Neural-network predictions for real and hypothetical materials:

At the ML-r²SCAN+rVV10 with HSE06 band edges level, a film of Si3Ge(112) [P-4m2] [diamond structure (110)] on RbLaO2(10-14) [R-3m] shows a CBO (Si3Ge − RbLaO2) of -1.38 eV.